Predictions of a model fitted to DFT for possibly hypothetical materials (not first-principles results)

ML-r²SCAN+rVV10 predicts that tetragonal Ti2N(210) on top of tetragonal Ta2Se(001), fit 2 has a contact potential of 0.30 eV.

ML-r²SCAN+rVV10 predicts that tetragonal V8N(100) on top of CsCl-type HoRh(110) has a contact potential of 1.13 eV.